crystal & symmetry & system & functional & total energy change on exchanging the positions of two nearby atoms [eV] \\
\hline
Mn$_{5}$OAs$_{4}$ & Immm, no. 71 & interchange of one As atom and one O atom, charge: 0 & ML-DFT (r2SCAN) & 1.67 \\
orthorhombic perovskite TmLaO$_{3}$ & - & interchange of one La atom and one Tm atom, charge: 0 & ML-DFT (r2SCAN) & 1.62 \\
ScGe2 & Cmcm & Ge and Sc on each other's sites, charge: 0 & ML-DFT (r2SCAN) & 2.79 \\
Sn$_{3}$Pd$_{5}$La & Cmcm, no. 63 & interchange of one La atom and one Sn atom, charge: 0 & ML-DFT (r2SCAN) & 1.62 \\
FeIn$_{6}$Cr$_{2}$N & P4, no. 75 & interchange of one Cr atom and one In atom, charge: 0 & ML-DFT (r2SCAN) & 1.81 \\
AuCu$_{2}$GaIn$_{2}$YCa & P4/nmm, no. 129 & interchange of one Y atom and one Au atom, charge: 0 & ML-DFT (r2SCAN) & 2.41 \\
PdGeO$_{4}$ & P2/m, no. 10 & interchange of one O atom and one Pd atom, charge: 0 & ML-DFT (r2SCAN) & 8.20 \\
Bi2Cu(SO4)2(TeO3)2 & P-1 & Te and Bi on each other's sites, charge: 0 & ML-DFT (r2SCAN) & 1.23 \\
MgSc$_{2}$B$_{6}$ & R$\bar{3}$m, no. 166 & interchange of one Sc atom and one Mg atom, charge: 0 & ML-DFT (r2SCAN) & 0.25 \\
Be$_{4}$HgSe$_{5}$ & R3m, no. 160 & interchange of one Be atom and one Hg atom, charge: 0 & ML-r2SCAN+rVV10 & -0.32 \\
PtVMgHfC & P$\bar{3}$m1, no. 164 & interchange of one Mg atom and one C atom, charge: 0 & ML-DFT (r2SCAN) & 4.54 \\
AsAl & F-43m & Al and As on each other's sites, charge: 0 & ML-DFT (r2SCAN) & 4.82 \\
CaTi(PO4)2 & P-1, triclinic & (Ca_Ti + Ti_Ca) defect complex, charge: 0 & ML-DFT (r2SCAN) & 2.93 \\
Mg2Au4ZnSn & R-3m & Au and Sn on each other's sites, charge: 0 & ML-DFT (r2SCAN) & 0.18 \\
PtCdS$_{3}$ & Pnma, no. 62 & interchange of one Cd atom and one Pt atom, charge: 0 & ML-DFT (r2SCAN) & 1.84 \\
ordered Mg$_{0.5}$Zn$_{0.5}$Te & P$\bar{4}$m2, no. 115 & interchange of one Mg atom and one Zn atom, charge: 0 & ML-DFT (r2SCAN) & -0.08 \\